These calculated values have been blurred a little, so none is exact.

According to approximate hybrid DFT (HSE06), the complex binding energy (positive means attraction) for neutral defects for a Hf–vacancy defect pair (Hf_In–V_O) in InGaZnO4 (P2/m, No. 10, atomically ordered alloy) equals about -0.1 eV.
Going by approximate hybrid DFT (HSE06), the complex binding energy (positive means attraction) for neutral defects for a Be–vacancy defect pair (Be_Ga–V_N) in wurtzite GaN (P63mc, No. 186) should be about 4.11 eV.
If you need the complex binding energy (positive means attraction) for neutral defects for an Ag–Mg defect pair (Ag_Zn–Mg_Zn) in B4 ZnO, approximate hybrid DFT (HSE06) gives 0.1 eV.
Approximate hybrid DFT (HSE06) predicts the complex binding energy (positive means attraction) for neutral defects for N on O's site next to Y on Ti's site in anatase TiO2 (I41/amd) to be about 1.15 eV.
Approximate hybrid DFT (HSE06) puts the complex binding energy (positive means attraction) for neutral defects for Be on Al's site next to Si on Al's site in zinc-blende AlAs (F-43m) at about 2.36 eV.
Result for an In–vacancy defect pair (In_Zn–V_O) in B4 ZnO, approximate hybrid DFT (HSE06) level, complex binding energy (positive means attraction) for neutral defects: about 0.6 eV.
Density functional theory with approximate hybrid DFT (HSE06) puts the complex binding energy (positive means attraction) for neutral defects for Re on W's site next to a vacancy of W in 2H-WS2 (P63/mmc) (remark: the donor level of Re_W is probably too deep) at about 1.37 eV.
What does approximate hybrid DFT (HSE06) give for the complex binding energy (positive means attraction) for neutral defects of a Mg–Sc defect pair (Mg_Ga–Sc_Ga) in wurtzite GaN (P63mc, No. 186)? 0.6 eV.
Result for a B–S defect pair (B_Ga–S_As) in zinc blende GaAs, approximate hybrid DFT (HSE06) level, complex binding energy (positive means attraction) for neutral defects: about -0.01 eV.
Method: approximate hybrid DFT (HSE06); property: complex binding energy (positive means attraction) for neutral defects; structure: a Ta–vacancy defect pair (Ta_Hf–V_O) in HfZrO4 (Pc, No. 7, atomically ordered alloy); value: 0.22 eV.
Evaluating the complex binding energy (positive means attraction) for neutral defects for a Ge–Ge defect pair (Ge_Si–Ge_Si) in β-Si3N4 (P63/m, No. 176) with approximate hybrid DFT (HSE06) gives about -0.4 eV.
The approximate hybrid DFT (HSE06) prediction for the complex binding energy (positive means attraction) for neutral defects of a P–P defect pair (P_Te–P_Te) in zinc blende CdTe (F-43m, No. 216) (remark: the host may rearrange around P_Te–P_Te(0)) is 0.52 eV.
Here the complex binding energy (positive means attraction) for neutral defects for a C–Zr defect pair (C_O–Zr_Ga) in monoclinic Ga2O3 is given by approximate hybrid DFT (HSE06) as about -0.10 eV.
The approximate hybrid DFT (HSE06) complex binding energy (positive means attraction) for neutral defects for a Cd–O defect pair (Cd_In–O_P) in zinc blende InP (F-43m, No. 216) is 1.28 eV.
Result for a Be–vacancy defect pair (Be_B–V_N) in c-BN (remark: v_N can rearrange into a lower defect), approximate hybrid DFT (HSE06) level, complex binding energy (positive means attraction) for neutral defects: 5.83 eV.
System: a Zr–H defect pair (Zr_In–H_i) in bixbyite In2O3 (Ia-3, No. 206); functional: approximate hybrid DFT (HSE06); complex binding energy (positive means attraction) for neutral defects: 0.19 eV.
Applied to Hf on Al's site next to a vacancy of Al in alpha-Al2O3 (R-3c) (remark: v_Al can rearrange into a lower defect), approximate hybrid DFT (HSE06) gives the complex binding energy (positive means attraction) for neutral defects as about 6.33 eV.
Q: What is the approximate hybrid DFT (HSE06) complex binding energy (positive means attraction) for neutral defects for a N–H defect pair (N_O–H_i) in theta-Al2O3? A: 4.6 eV.
